Q: What does ML-r2SCAN shifted to the HSE06 gap give for LaCu3W2O9 in P31c?
A: The predicted onset–gap separation (E_onset − E_gap) is 0.079 eV.

Task: estimate the ML-r2SCAN+rVV10 shifted to the HSE06 gap result for Ge6H14N8S2 in C2/c.
Answer: predicted onset–gap separation (E_onset − E_gap) 0.167 eV

Task: estimate the ML-r2SCAN shifted to the HSE06 gap result for BaEr2SnS5 in P2/m (remark: 4f levels left out).
Answer: predicted onset–gap separation (E_onset − E_gap) 0.705 eV

Task: estimate the ML-r2SCAN+rVV10 shifted to the HSE06 gap result for SrAu2Cl8 in P21/c.
Answer: predicted onset–gap separation (E_onset − E_gap) 0.142 eV

Task: estimate the ML-r2SCAN+rVV10 shifted to the HSE06 gap result for HgMgS2 in R3m.
Answer: predicted onset–gap separation (E_onset − E_gap) 0.015 eV

Task: estimate the ML-r2SCAN+rVV10 shifted to the HSE06 gap result for Cs6ICl5 in C2/m.
Answer: predicted onset–gap separation (E_onset − E_gap) 0.079 eV

Q: What does ML-r2SCAN+rVV10 shifted to the HSE06 gap give for CsAgScCl6 in C2?
A: The predicted onset–gap separation (E_onset − E_gap) is 0.048 eV.

Q: What does ML-r2SCAN+U shifted to the HSE06 gap give for LuBi3O6 in Cm?
A: The predicted onset–gap separation (E_onset − E_gap) is 0.349 eV.

Q: What does ML-r2SCAN shifted to the HSE06 gap give for KLaCuO3 in Amm2?
A: The predicted onset–gap separation (E_onset − E_gap) is 0.197 eV.

Task: estimate the ML-r2SCAN+rVV10 shifted to the HSE06 gap result for Pb24H32Cl4N8O2Sb in P-1.
Answer: predicted onset–gap separation (E_onset − E_gap) 0.283 eV

Task: estimate the ML-r2SCAN shifted to the HSE06 gap result for Fr2Cs4Rb3Co3H18 in P-4m2.
Answer: predicted onset–gap separation (E_onset − E_gap) 0.321 eV

Q: What does ML-r2SCAN+rVV10 shifted to the HSE06 gap give for Rb4BrCl3 in Pm-3m?
A: The predicted onset–gap separation (E_onset − E_gap) is 0.036 eV.

Task: estimate the ML-r2SCAN shifted to the HSE06 gap result for Rb3TlLa2O6 in C2/m.
Answer: predicted onset–gap separation (E_onset − E_gap) 0.295 eV

Task: estimate the ML-r2SCAN+rVV10 shifted to the HSE06 gap result for C10H18O4Ba in P-1.
Answer: predicted onset–gap separation (E_onset − E_gap) 0.126 eV

Task: estimate the ML-r2SCAN shifted to the HSE06 gap result for SrS2O6 (strontium dithionate) in P312.
Answer: predicted onset–gap separation (E_onset − E_gap) 0.228 eV

Task: estimate the ML-r2SCAN+rVV10 shifted to the HSE06 gap result for C12H44Cl12Al2N6O4 in P-1.
Answer: predicted onset–gap separation (E_onset − E_gap) 0.284 eV

Q: What does ML-r2SCAN shifted to the HSE06 gap give for SrIO4 in I41/amd?
A: The predicted onset–gap separation (E_onset − E_gap) is 0.260 eV.

Q: What does ML-r2SCAN+U shifted to the HSE06 gap give for CrMo2W3O14 in I41/amd?
A: The predicted onset–gap separation (E_onset − E_gap) is 0.576 eV.

Task: estimate the ML-r2SCAN shifted to the HSE06 gap result for KY(NH2)4 in C2/c.
Answer: predicted onset–gap separation (E_onset − E_gap) 0.159 eV

Q: What does ML-r2SCAN+rVV10 shifted to the HSE06 gap give for HfCo3GeSe3F11 in Pna21?
A: The predicted onset–gap separation (E_onset − E_gap) is 0.052 eV.

Task: estimate the ML-r2SCAN+U shifted to the HSE06 gap result for KPtF4 in Pnma.
Answer: predicted onset–gap separation (E_onset − E_gap) 0.086 eV

Q: What does ML-r2SCAN+rVV10 shifted to the HSE06 gap give for Cs3AsCl6 in P21/c?
A: The predicted onset–gap separation (E_onset − E_gap) is 0.050 eV.

Q: What does ML-r2SCAN+rVV10 shifted to the HSE06 gap give for CePaS4 in I41/amd?
A: The predicted onset–gap separation (E_onset − E_gap) is 0.050 eV.

Task: estimate the ML-r2SCAN+rVV10 shifted to the HSE06 gap result for C19H13FN2 in P-1.
Answer: predicted onset–gap separation (E_onset − E_gap) 0.048 eV